In place of calculations or measurements, all entries below give a machine-learned model's estimate of what the named method would yield. Some random noise has been added.

For the work of separation of the Sn (100)/β-YF3-type YF3 (001) stack with 5.7 nitrogen atoms per square nanometre between the layers (remark: this method failed a lab check: a work of adhesion's change between two substrates), estimated r2SCAN+rVV10 yields 0.9 J/m^2.
For the relaxed separation work (lower of the values for leaving the impurity on the film or on the substrate) of the Be (0001)/rock salt-type KBr (110) interface after the addition of fluorine at 12.7 atoms per nm² (remark: this method failed a lab check: a work of adhesion's change between two substrates), estimated r2SCAN+rVV10 yields about 0.37 J/m^2.
Within the estimated r2SCAN approximation, the relaxed work of separation (cost per unit area of detaching the film, with the impurity on the more favourable face) for the In (101)/VSi-terminated A15-type V3Si (001) junction incorporating an amount of hydrogen equivalent to 0.83 ML (remark: not checked against measurements) takes the value 0.90 J/m^2.
With the estimated r2SCAN+rVV10 functional, the relaxed work of adhesion for the La (001)/B-terminated aluminium diboride-type TiB2 (0001) stack with aluminum at 1.14 monolayer coverage between the layers (remark: this method has passed no lab check, and failed one on pairs that react) works out to 4.1 J/m^2.
In this work, the relaxed work of adhesion for the Sn (100)/β-YF3-type YF3 (001) interface after the addition of a sheet density of 5.7e14 chromium atoms per cm² (remark: this method failed a lab check: a work of adhesion's change between two substrates) at the estimated r2SCAN+rVV10 level is about 0.7 J/m^2.
Within the estimated r2SCAN approximation, the work of separation for the CoAl (110)/TiSi2 (001) (C54 type) boundary decorated with hydrogen at an areal density of 3.8 nm^-2 (remark: not checked against measurements) takes the value about 2.9 J/m^2.
For zircon-type ScPO4 (100) coated with Co (0001), with an amount of manganese equivalent to 0.14 ML at the boundary (remark: not checked against measurements), the work of adhesion (energy per area to part the interface into relaxed surfaces, leaving the impurity where the energy is lower) at the estimated r2SCAN level of theory is 0.66 J/m^2.
Note that the estimated r2SCAN+rVV10 relaxed work of separation (impurity left on the energetically preferred surface) for rutile-type SnO2 (110) covered first with 8.2e14 atoms/cm² of boron and then with Ni (111) (remark: this method failed a lab check: a work of adhesion's change between two substrates) is 3.18 J/m^2.
The estimated r2SCAN+rVV10 value of the relaxed adhesion energy (work per area to split the interface, minimized over which surface keeps the impurity) for a film of Tl (0001) on MnP-type PtSi (011) with a sheet density of 2.6e14 chlorine atoms per cm² at the interface (remark: this method has passed no lab check, and failed one on pairs that react) is 1.0 J/m^2.
At the estimated r2SCAN level, the work of separation after relaxation for an overlayer of Ag (111) on TiO2 (110) (rutile type) with chlorine at a dose of 3.5e14 cm^-2 at the buried interface (remark: not checked against measurements) is about 0.5 J/m^2.
[estimated r2SCAN+rVV10] The relaxed work of separation for Hf-terminated orthorhombic perovskite-type SrHfO3 (101) covered first with 1.1e15 atoms/cm² of sulfur and then with TiN (001) (remark: this method failed a lab check: a work of adhesion's change between two substrates) is 0.3 J/m^2.
Result for a film of Rh (111) on rock salt-type TiN (001) with nitrogen at an areal density of 5.6 nm^-2 at the interface (remark: not checked against measurements), estimated r2SCAN level, relaxed work of separation (impurity left on the energetically preferred surface): 1.2 J/m^2.
